{"formula": "La2Al2P3N9", "sg": "Cc, monoclinic", "xc": "ML-r2SCAN", "ε(0)": 14.3}
{"formula": "NiMn5(PO4)6", "sg": "Imm2, orthorhombic", "xc": "ML-r²SCAN+U", "remark": "without LO-TO splitting", "ω_max(Γ) [cm-1]": 1207}
{"formula": "YPt2 on 3C-SiC(001)", "xc": "ML-r²SCAN with HSE06 band edges", "remark": "this method failed a lab check", "n-SBH [eV]": 0.66}
{"formula": "hexagonal CrSb(10-11)/rhombohedral Sb2TeSe2(0001)", "xc": "ML-r²SCAN+rVV10", "remark": "this method failed a lab check", "work per unit area to separate the interface into two free surfaces [J/m²]": 1.08}